Surrogate-model predictions

## Al2O3 (R-3c), S migration by the interstitial mechanism, corundum, charge 0
ML-HSE06 results
migration barrier: 1.5 eV

## diamond cubic Si (Fd-3m), Se on Si's site next to interstitial H
ML-HSE06 results
remark: shallow levels aren't counted
transition level below conduction band (+1/0): 0.1 eV

## bixbyite Y2O3, interstitial Hf (Hf_i) diffusion, charge state +2
ML-HSE06 results
migration barrier: 2.11 eV

## Cu2O (Pn-3m), Lu on Cu's site next to S on O's site
estimated HSE06 results
remark: shallow levels aren't counted
transition level above valence band (+1/0): 1.58 eV

## SiC (P63mc), He migration by the interstitial mechanism, 4H, charge +2
estimated r²SCAN results
migration barrier: 1.96 eV

## HfZrO4 (Pc), Ge on Hf's site next to Si on Zr's site, an ordered alloy
estimated HSE06 results
binding energy (positive if they attract) (Ge_Hf(0) + Si_Zr(0) → Ge_Hf–Si_Zr(0)): 0.55 eV

## wurtzite AlN, K_Al–C_N
estimated HSE06 results
remark: shallow levels aren't counted
transition level above valence band (+5/+2): 0.62 eV

## wurtzite ZnO, interstitial Ru (Ru_i) diffusion, charge state +1
surrogate HSE06 results
migration barrier: 0.9 eV

## monoclinic HfO2, interstitial W (W_i) diffusion, charge state +3
ML-r²SCAN results
migration barrier: 2.85 eV

## alpha-quartz SiO2 (P3221), C_O–Ba_Si
estimated HSE06 results
remark: shallow levels aren't counted
transition level above valence band (+3/+2): 0.39 eV

## cubic InP (F-43m), O_i–F_P
ML-predicted HSE06 results
remark: shallow levels aren't counted
transition level above valence band (+2/0): 0.87 eV

## InGaZnO4 (P2/m), Mn on In's site next to P on In's site, an ordered alloy
surrogate HSE06 results
binding energy (positive if they attract) (Mn_In(0) + P_In(+2) → Mn_In–P_In(+2)): 0.22 eV